Values estimated by a neural network for possibly hypothetical materials (not calculations)

| Compound | Space group | Method | Result |
|---|---|---|---|
| BaCr₆In₉Ir₂W₃ | Cmm2, #35 | ML-DFT-r2SCAN | plasma energy 1.8 eV |
| Sr₅NbSi₃BN | I4/mcm, #140 | ML-DFT-r2SCAN | plasma energy 1.6 eV |
| Zn2Ga5Al5 | C2/m | ML-DFT-r2SCAN | plasma energy 8.8 eV |
| Sr10Cu2Pd11 | P-31m | ML-DFT-r2SCAN | plasma energy 2.4 eV |
| Al₂V₄Zn₃Cr₃Ag₆ | C2/m, #12 | ML-DFT-r2SCAN | plasma energy 2.6 eV |
| Sc₉Bi₃Sb₃Te₈ | Amm2, #38 | ML-r2SCAN+rVV10 | plasma energy 3.0 eV |
| FeBiO | Fmmm, #69 | ML-DFT-r2SCAN | plasma energy 4.4 eV |
| Ti₃In₆Cu₃Ru₂Au₄ | Amm2, #38 | ML-DFT-r2SCAN | plasma energy 2.4 eV |
| Cu₄Si₈W₃N | Cmmm, #65 | ML-DFT-r2SCAN | plasma energy 3.1 eV |
| Ti₆NiPd | Pm-3, #200 | ML-DFT-r2SCAN | plasma energy 2.6 eV |
| Y2Co2Ag | Cmmm | ML-DFT-r2SCAN | plasma energy 3.0 eV |
| YHfTe₄ | P2/m, #10 | ML-r2SCAN+rVV10 | plasma energy 2.8 eV |
| MgZr₂ | I4/mmm, #139 | ML-DFT-r2SCAN | plasma energy 3.4 eV |
| Ca₂MnHf₂ | C2/c, #15 | ML-DFT-r2SCAN | plasma energy 1.9 eV |
| La₆Ir₃In | P2₁/m, #11 | ML-DFT-r2SCAN | plasma energy 1.7 eV |
| PrSiAl | C2/m, #12 | ML-DFT-r2SCAN | plasma energy 2.5 eV |
| ScVN₂ | R-3m, #166 | ML-r2SCAN, from the Fermi surface | mean plasma energy ħω_p 2.4 eV |
| SnCuMoIr | F-43m, #216 | ML-DFT-r2SCAN | plasma energy 2.7 eV |
| Ba2Zn5Ga3 | Ibam | ML-DFT-r2SCAN | plasma energy 4.0 eV |
| Hf₂Y₂C₃ | C222, #21 | ML-r2SCAN, from the Fermi surface | mean plasma energy ħω_p 2.5 eV |
| Mg4Ag11Be | P-6 | ML-DFT-r2SCAN | plasma energy 6.9 eV |
| ZrNb4MoN5 | P-43m | ML-DFT-r2SCAN | plasma energy ħω_p (r2SCAN) 5.0 eV |
| Au₈Fe | I4/mmm, #139 | ML-DFT-r2SCAN | plasma energy 5.4 eV |
| MgAuAl4 | Pmma | ML-DFT-r2SCAN | plasma energy 5.4 eV |